Cu₂ZnSiO₂S₂ in Fmm2, no. 42 by ML-r²SCAN → total (electronic + ionic) dielectric constant 9.7
RaSc₆BeO₁₁ in R3̄m, no. 166 by ML-r²SCAN → total (electronic + ionic) dielectric constant 21.0
Sr₆GdGa(BO₃)₆ in I4̄, no. 82 by ML-r²SCAN → total (electronic + ionic) dielectric constant 11.4
BaCa₂TcPdF₁₃ in R3̄, no. 148 by ML-r²SCAN → total (electronic + ionic) dielectric constant 7.9